These calculated values have been blurred a little, so none is exact

A nearest-neighbor pair of a missing W atom and Re replacing a W atom in 2H-WSe2 was studied in approximate HSE06 (remark: at or just beyond a band edge in HSE06), where its energy of the +1/0 transition above the valence band top equals 0.02 eV.
A single Al atom replacing Zr adjacent to Ge occupying one Zr site in m-ZrO2 was studied in approximate HSE06, where its transition level above valence band (-1/-3) equals 4.43 eV.
Within approximate HSE06, Mg on C's site next to Sn on C's site in cubic diamond (C) is found to have a 0/-1 ionization level above the VBM of 5.06 eV.
Substitutional B on the Si site as a nearest neighbour of a vacant C site in 3C-SiC [F-43m] was studied in approximate HSE06 (remark: at or just beyond a band edge in HSE06), where its ε(+1/0) above the valence band maximum equals 1.98 eV.
Gallium at a silicon site next to a vacant silicon site in silicon was studied in approximate HSE06 (remark: at or just beyond a band edge in HSE06), where its energy of the -1/-2 transition above the valence band top equals 1.29 eV.
Within approximate HSE06, a Ga_In substitution paired with N substituting for O in bixbyite In2O3 [Ia-3] is found to have a transition level above valence band (+1/0) of 1.99 eV.
Within approximate HSE06, a Be atom occupying a Ga site in β-Ga2O3 is found to have a E(+1/0) − E_VBM of 0.44 eV.
Within approximate HSE06, a complex of As at a site normally held by Si and the O vacancy at nearest-neighbour separation in α-quartz SiO2 (remark: the host may rearrange around As_Si–v_O(+1)) is found to have an energy of the +1/0 transition above the valence band top of 4.92 eV.
The N_O-H_i pair in α-Al2O3 was studied in approximate HSE06, where its transition level above valence band (0/-2) equals 6.66 eV.
Within approximate HSE06, a Ge atom occupying a Si site next to Si substituting for N in beta-Si3N4 (remark: some electrons of Ge_Si–Si_N(-3) may be the host's own; Ge_Si–Si_N can rearrange into a lower defect) is found to have a ε(-1/-3) referenced to the valence band edge of 4.92 eV.
Within approximate HSE06, a V_O vacancy in alpha-quartz GeO2 is found to have a +2/0 thermodynamic level (from VBM) of 2.35 eV.
The nearest-neighbour configuration of the B-on-Si substitution and C at a site normally held by N in orthorhombic Si2N2O was studied in approximate HSE06 (remark: B_Si–C_N can rearrange into a lower defect), where its E(-1/-2) − E_VBM equals 4.4 eV.
Within approximate HSE06, Cd on the Al site in wurtzite AlN [P63mc] is found to have a (0/-1) level measured from the valence band maximum of 0.61 eV.
Within approximate HSE06, the C_N-V_N complex in c-BN (remark: C_N–v_N can rearrange into a lower defect) is found to have a transition level above valence band (+1/0) of 1.4 eV.
N on O's site in monoclinic HfO2 [P21/c] was studied in approximate HSE06 (remark: the host may rearrange around N_O(+6); N_O(+6) may not be converged; N_O(+5) may not be converged), where its thermodynamic charge transition level (+6/+5) from the valence band equals 0.42 eV.
The In_Cd-V_Te complex in cubic CdTe was studied in approximate HSE06, where its E(+1/-1) − E_VBM equals 1.34 eV.
N substituting for O next to a W_Hf substitution in HfZrO4 [Pc] (an ordered alloy) was studied in approximate HSE06 (remark: some electrons of N_O–W_Hf(-4) may be the host's own; some electrons of N_O–W_Hf(-5) may be the host's own; N_O–W_Hf(-5) may not be converged; a level of N_O–W_Hf may be missing), where its transition level above valence band (-4/-5) equals 5.54 eV.
The As_Ga-Zn_Ga pair in zinc-blende GaAs was studied in approximate HSE06, where its 0/-1 charge-state transition energy above the VBM equals 1.35 eV.
O vacancy in rutile TiO2 [P42/mnm] was studied in approximate HSE06 (remark: sensitive to the host's soft mode), where its energy of the +1/0 transition above the valence band top equals 2.55 eV.
Within approximate HSE06, the Cl_O-V_Zn pair in wurtzite ZnO [P63mc] is found to have a 0/-1 level, VBM-referenced of 1.44 eV.
Within approximate HSE06, N at a site normally held by O next to the N-on-O substitution in hafnon (HfSiO4) is found to have a transition level above valence band (+2/+1) of 2.81 eV.
Within approximate HSE06, a single O vacancy paired with one N atom in place of a host O atom at nearest-neighbour distance in rhombohedral LaAlO3 [R-3c] is found to have an energy of the +3/+2 transition above the valence band top of 0.95 eV.
Within approximate HSE06, a nearest-neighbor pair of interstitial H and a La_Zr substitution in ZrSiO4 [I41/amd] is found to have a transition level above valence band (+2/0) of -0.66 eV.
The Ga_Mg-Sc_Mg pair in MgO [Fm-3m] was studied in approximate HSE06, where its ε(+2/0) referenced to the valence band edge equals 5.31 eV.
Within approximate HSE06, a Sn atom occupying a Ga site beside Sn in place of one Ga atom in wurtzite GaN is found to have a +2/+1 charge-state transition energy above the VBM of 2.81 eV.
Within approximate HSE06, C on Si's site next to P on Ge's site in zinc-blende SiGe (an ordered alloy) (remark: C_Si–P_Ge(0) can rearrange into a lower defect; C_Si–P_Ge(-1) can rearrange into a lower defect) is found to have a transition level above valence band (0/-1) of 1.13 eV.